These calculated values have been blurred a little, so none is exact

compound & space group & system & method & remark & result \\
\hline
GaAs & F-43m & boron migration by the interstitial mechanism, zinc-blende, charge -1 & approximate r2SCAN & - & migration barrier (in all three dimensions) 1.39 eV \\
ZrSiO4 & - & Au_i in charge state +1, zircon-type & approximate r2SCAN & - & activation energy for migration (along [0 0 1]) 0.31 eV \\
In2O3 & Ia-3 & vanadium migration by the interstitial mechanism, bixbyite, charge +3, unpaired electrons: 2 & approximate DFT (r2SCAN) & - & migration barrier (in all three dimensions) 1.85 eV \\
θ-Al2O3 & - & P interstitial carrying total charge -1 & approximate r2SCAN & The lowest form's or the saddle's largest moves, in the smaller cell and then in HSE06, add up to over 0.8 Å, so HSE06's value is less sure & kinetic barrier to long-range diffusion (along [0 1 0]) 0.67 eV \\